# Properties predicted by machine learning for real and hypothetical materials (not calculations)

When MoCoNa<sub>3</sub>F<sub>11</sub> (space group C2/m) is calculated with ML-HSE06, the electronic dipole polarizability is 14 Å³ per formula unit.
We ran ML-r2SCAN on Al<sub>3</sub>Y<sub>2</sub>La<sub>4</sub>Sb<sub>3</sub>O<sub>21</sub> (space group P-42m) and found that its electronic dipole polarizability is 46 Å³ per formula unit.
When SrBa<sub>2</sub>Na<sub>4</sub>As<sub>4</sub> (space group Immm) is calculated with ML-r²SCAN and r²SCAN+rVV10, the electronic dipole polarizability is 47 Å³ per formula unit.
We ran ML-HSE06 on PbMgF4 (space group Cmcm) and found that its electronic dipole polarizability is 6.7 Å³ per formula unit.
We ran ML-HSE06 on BiCl<sub>3</sub>O<sub>9</sub> (space group R-3) and found that its electronic dipole polarizability is 19 Å³ per formula unit.
We ran ML-HSE06 on SnAuLa<sub>3</sub>Se<sub>7</sub> (space group P6<sub>3</sub>) and found that its electronic dipole polarizability is 56 Å³ per formula unit.
We ran ML-HSE06 on ZrLi<sub>2</sub>H<sub>6</sub> (space group P4<sub>2</sub>/mnm) and found that its electronic dipole polarizability is 11 Å³ per formula unit.
We ran ML-HSE06 on CsCdAs (space group P4/nmm) and found that its electronic dipole polarizability is 16 Å³ per formula unit.
When TiLaSbO<sub>6</sub> (space group P-31c) is calculated with ML-r2SCAN, the electronic dipole polarizability is 15 Å³ per formula unit.
When La<sub>2</sub>OSe<sub>2</sub> (space group P2<sub>1</sub>/c) is calculated with ML-r2SCAN, the electronic dipole polarizability is 19 Å³ per formula unit.
We ran ML-r2SCAN on BaLaO(BO3) (space group Pnma) and found that its electronic dipole polarizability is 11 Å³ per formula unit.
When O′3-Ni<sub>2</sub>Na<sub>3</sub>SbO<sub>6</sub> is calculated with ML-r²SCAN+U and HSE06, the electronic dipole polarizability is 13 Å³ per formula unit.